| Formula | Space group | System | Method | Result |
|---|---|---|---|---|
| AlS(SH) | Pnma | at 300 K | ML-r2SCAN | kL (no isotope scattering) 8 W m-1 K-1 |
| SrBi2PbS6 | R3, no. 146 | calculated at 300 K | ML-r²SCAN+rVV10 | kL (no isotope scattering) 1.0 W m-1 K-1 |
| BaV3Pb7O6F19 | C2/c | at 300 K | ML-r2SCAN | kL (no isotope scattering) 0.6 W m-1 K-1 |
| RbFeTeO6 | P312, no. 149 | calculated at 300 K | ML-r²SCAN+U | kL (no isotope scattering) 6 W m-1 K-1 |
| ordered ScAgTe1.5Se0.5 | Cm, no. 8 | calculated at 300 K | ML-r²SCAN+rVV10 | kL (no isotope scattering) 0.9 W m-1 K-1 |
| ordered In0.4Al0.6N | Cmc21, no. 36 | calculated at 300 K | ML-r2SCAN | kL (no isotope scattering) 50 W m-1 K-1 |
| Ba2Ge3O8 | Imm2, no. 44 | - | ML-r²SCAN+rVV10 | directionally averaged lattice thermal conductivity κl at room temperature for a monoisotopic composition (Peierls–Boltzmann equation, r2SCAN) 1.4 W m-1 K-1 |
| ScGa2N3 | Cmc21, no. 36 | - | ML-r2SCAN | directionally averaged lattice thermal conductivity κl at room temperature for a monoisotopic composition (Peierls–Boltzmann equation, r2SCAN) 48 W m-1 K-1 |
| AgBaSnNbO6 | F-43m, no. 216 | temperature: 300 | ML-r2SCAN | directionally averaged lattice thermal conductivity κl at room temperature for a monoisotopic composition (Peierls–Boltzmann equation, r2SCAN) 4 W m-1 K-1 |
| U2Zn7Se2O10 | C2/m | - | ML-r2SCAN | directionally averaged lattice thermal conductivity κl at room temperature for a monoisotopic composition (Peierls–Boltzmann equation, r2SCAN) 5 W m-1 K-1 |
| Y2UPuO8 | Pmmm, no. 47 | - | ML-r2SCAN | directionally averaged lattice thermal conductivity κl at room temperature for a monoisotopic composition (Peierls–Boltzmann equation, r2SCAN) 8 W m-1 K-1 |
| Gd3Bi2As5O15 | P-31c | at 300 K | ML-r2SCAN | kL (no isotope scattering) 1.7 W m-1 K-1 |